compound & space group & system & theory & energy required to interchange two atoms on nearby lattice sites [eV] \\
\hline
AsBi$_6$La$_{12}$O$_{29}$ & Pnnm & one bismuth and one lanthanum atom with their lattice sites swapped, charge: 0 & ML-r²SCAN+U & 0.40 \\